1. Au2HfSc (space group P4/mmm, tetragonal): ML-r2SCAN free-carrier plasma frequency 5.13 eV
2. AlCa3 (space group Pm-3m, cubic): ML-r2SCAN free-carrier plasma frequency 3.04 eV
3. BiRuMg (space group P4/nmm, tetragonal): ML-r2SCAN free-carrier plasma frequency 3.60 eV
4. AgRh3Mg4 (space group I4/mmm, tetragonal): ML-r2SCAN free-carrier plasma frequency 5.30 eV
5. AuNiIr (space group I4mm, tetragonal): ML-r2SCAN free-carrier plasma frequency 5.25 eV
6. Y6SbSe3 (space group R-3m): ML-r2SCAN free-carrier plasma frequency 1.95 eV
7. Ti2ZnAg (space group P4/mmm): ML-r2SCAN free-carrier plasma frequency 4.39 eV
8. Ru4In2Al2YLa (space group I4mm, tetragonal): ML-r2SCAN free-carrier plasma frequency 2.75 eV
9. Ti15TlV7Te44 (space group P21/m): ML-r2SCAN free-carrier plasma frequency 1.09 eV
10. Rh8MoFe3In3Mg (space group Fm-3m, cubic): ML-r2SCAN free-carrier plasma frequency 2.97 eV
11. GaBeFe6 (space group I-4, tetragonal): ML-r2SCAN free-carrier plasma frequency 4.75 eV
12. Sr3La10Mg8Zn (space group P-3m1): ML-r2SCAN r2SCAN plasma frequency 1.85 eV
13. Au6YSr2 (space group C2/m, monoclinic): ML-r2SCAN free-carrier plasma frequency 3.90 eV
14. AuCoCa4 (space group R-3, rhombohedral): ML-r2SCAN free-carrier plasma frequency 1.90 eV
15. Cu3LaSi (space group I4mm, tetragonal): ML-r2SCAN free-carrier plasma frequency 4.29 eV
16. Rh4La3Si4 (space group Immm, orthorhombic): ML-r2SCAN free-carrier plasma frequency 3.05 eV
17. Ca2F3Zn6 (space group P2/m, monoclinic): ML-r2SCAN free-carrier plasma frequency 4.31 eV
18. Sr6NiHo2 (space group Cmmm, orthorhombic): ML-r2SCAN free-carrier plasma frequency 1.90 eV
19. Ba8Al2Te4Pd5 (space group C2/m, monoclinic): ML-r2SCAN free-carrier plasma frequency 1.55 eV
20. Mg3Ag3CuAs2 (space group P-62m): ML-r2SCAN free-carrier plasma frequency 3.89 eV
21. Zn9Co2Ca (space group P6/mmm, hexagonal): ML-r2SCAN free-carrier plasma frequency 3.05 eV
22. Sn3Zn4Sr2Sb (space group P-4m2, tetragonal): ML-r2SCAN free-carrier plasma frequency 4.88 eV
23. Sn4IrV2 (space group C2/m, monoclinic): ML-r2SCAN free-carrier plasma frequency 2.19 eV
24. CuNiSc (space group Cmcm, orthorhombic): ML-r2SCAN free-carrier plasma frequency 4.40 eV